These calculated values have been blurred a little, so none is exact

Within approximate HSE06, Mg on Al's site next to a vacancy of O in theta-Al2O3 is found to have a position of the +1/-1 level above the VBM of 3.22 eV.
Within approximate HSE06, C on O's site next to Ge on Ga's site in monoclinic Ga2O3 (remark: C_O–Ge_Ga(+5) may not be converged; the host may rearrange around C_O–Ge_Ga(+5)) is found to have a position of the +5/+1 level above the VBM of 2.11 eV.